Estimated by a model fitted to DFT

formula; method; remark; work of separation [J/m²]
I41/amd Sn(101) on P42/mnm MgH2(100); ML-r²SCAN+rVV10; this method failed a lab check: work of separation; 0.4
P63/mmc VP(10-10) on Fm-3m TaN(100); ML-r²SCAN+rVV10; -; 2.3
Pm-3m TmIn3(110) on Pnma SrTa2O6(100); ML-r²SCAN+rVV10; this method failed a lab check: work of separation; 1.2
P42/mnm CoF2(100) on Pnma YScO3(100); ML-r²SCAN+rVV10; -; 1.7
interface between CuPd(110) and TaN-terminated TaN(10−11) (tungsten carbide type); ML-r²SCAN+rVV10; this method has passed no lab check, and failed one on pairs that react; 3.1
P4/mmm MnPt(001) on Pnnm OsP2(101); ML-r²SCAN+rVV10; this method failed a lab check: work of separation; 3.5
Fm-3m PrH2(111) on I4/mcm Ta2Si(112); ML-r²SCAN+rVV10; -; 2.4
C2/m Nb2Se(001) on R-3m SrZrN2(10-14); ML-r²SCAN+rVV10; this method failed a lab check: work of separation; 1.4
interface between Hf(0001) and CuAl2-structured Mo2B(101); ML-r²SCAN+rVV10; this method has passed no lab check, and failed one on pairs that react; 4.9
Pnma YScO3(001) on Pm-3m KMgF3(100); ML-r²SCAN+rVV10; -; 1.1
Pm-3m Ti3InN(111) on P6/mmm TaB2(0001); ML-r²SCAN+rVV10; -; 5.8
P21/m TiS3(001) on P63/m Si3N4(11-20); ML-r²SCAN+rVV10; -; 0.9
Fm-3m CoSi2(111) on R-3m NaScO2(0001); ML-r²SCAN+rVV10; this method failed a lab check: work of separation; 0.8
Pm-3m Sc3InN(110) on Pnnm PtGe2(101); ML-r²SCAN+rVV10; -; 2.7
Pm-3m ScPd3(100) on I41/amd Mg2NF(100); ML-r²SCAN+rVV10; this method failed a lab check: work of separation; 1.7
Fd-3m ZrW2(111) on Fm-3m Rh(100); ML-r²SCAN+rVV10; -; 6.3